# Machine-learning estimates for known or invented materials

Te68S16In13Si3 glass was studied in ML-r2SCAN+rVV10 (remark: a learned potential made the glass), where its mass per unit volume equals 5.32 g/cm³.
Al2O3-doped ZrO2 glass (8.1 mol% Al2O3) was studied in ML-r2SCAN+rVV10 (remark: a learned potential made the glass), where its mass per unit volume equals 5.25 g/cm³.
Within ML-r2SCAN+rVV10, GeO2/Al2O3/TiO2-doped SiO2 glass (10.6 mol% GeO2, 5.8 mol% Al2O3 and 5.3 mol% TiO2) (remark: a learned potential made the glass) is found to have a mass per unit volume of 2.44 g/cm³.
ZrO2-SiO2-P2O5 glass (25.4 mol% SiO2 and 10.5 mol% P2O5, balance ZrO2) was studied in ML-r2SCAN+rVV10 (remark: a learned potential made the glass), where its mass per unit volume equals 4.05 g/cm³.